1. Rb2PtH6 in Fm-3m: ML-r²SCAN (remark: without LO-TO splitting) highest phonon wavenumber at q = 0 (without LO–TO splitting) 2123 cm^-1